ML estimates for known or invented materials (not simulated directly):

When a Sc3In contact on 6H-SiC (000-1) is calculated with ML-DFT (r2SCAN), the interfacial energy σ is 0.30 J/m^2.
When RuS2 (100) [Pa-3] deposited on NaYS2 (10-14) [R-3m] is calculated with ML-r2SCAN+rVV10 with HSE06 band edges, the valence-band edge of RuS2 above that of NaYS2 is 0.60 eV.
When Sr3CaSeS3 [Cm] is calculated with ML-hybrid DFT (HSE06), the predicted band gap Eg is 3.33 eV.
When an interstitial hydrogen atom in RbPt2S3 [R-3m] is calculated with ML-r2SCAN with HSE06 band edges (remark: further charges may be stable), the (−/0) thermodynamic transition level above the valence band edge is 1.68 eV.